Machine-learning estimates for materials that may not exist (not simulated directly)

We ran ML-r²SCAN+U and HSE06 on AlGeAsO₆ [P4₂nm, No. 102] and found that its effective d33 along the optimum direction is 0 pC/N. We ran ML-DFT (r2SCAN) on BaSrGd₂Si₈N₁₄ [P6₃mc, No. 186] and found that its effective d33 along the optimum direction is 1 pC/N.